# Approximate values from a learned model for possibly hypothetical materials (not calculations)

ML-DFT-HSE06 gives trigonal LaSiPO6 [P3] a predicted smallest direct gap of 7.16 eV. ML-r2SCAN+rVV10 gives orthorhombic MgCd3Si3Se2 [Pbcm] a predicted smallest direct gap of 0.78 eV. ML-DFT-HSE06 gives monoclinic Ti11In12I3Br37 [C2/m] a predicted smallest direct gap of 1.70 eV. ML-DFT-r2SCAN gives KZr2O3(OH) [R-3m] a predicted smallest direct gap of 4.46 eV.